Surrogate-model predictions

ML-HSE06 predicts that Ag on Al's site next to Sn on Al's site in wurtzite AlN has an energy lowering upon pairing, Ag_Al(-1) + Sn_Al(+1) → Ag_Al–Sn_Al(0) of 0.63 eV.

surrogate HSE06 gives Ge substituting for Si next to a Mg atom occupying a Si site in silicon a complex binding energy for total charge -2 of 0.06 eV.

ML-estimated HSE06 predicts that a Cd_Hf substitution paired with substitutional Y on the Hf sublattice in monoclinic HfO2 [P21/c] has a binding energy (positive if they attract) (Cd_Hf(0) + Y_Hf(0) → Cd_Hf–Y_Hf(0)) of 0.84 eV.

ML-estimated HSE06 predicts that a complex of a single Si atom replacing W and substitutional C on the W site at nearest-neighbour separation in bulk 2H-WSe2 has a fixed-charge binding energy for C_W(0) + Si_W(0) → C_W–Si_W(0) of 0.35 eV.

ML-hybrid DFT (HSE06) gives vanadium in an interstitial position neighboring Si at the In position in IGZO (InGaZnO4) [P2/m] (an ordered alloy) a complex binding energy for neutral pair from neutral constituents (isolated defects minus complex) of 0.63 eV.

ML-predicted HSE06 predicts that nitrogen substituting for oxygen paired with selenium replacing an oxygen atom in beta-Ga2O3 [C2/m] (remark: shallow levels aren't counted) has a ε(+3/+2) above the valence band maximum of 1.25 eV.

ML-HSE06 gives a complex of S substituting for N and a Sr atom occupying a Ga site in wurtzite GaN a E_B (neutral) of 2.95 eV.

ML-HSE06 predicts that the Pt-on-Si substitution and the Sb_C substitutional defect on neighbouring sites in 4H-SiC has an energy gain upon Pt_Si(+1) + Sb_C(+1) → Pt_Si–Sb_C(+2) of 0.63 eV.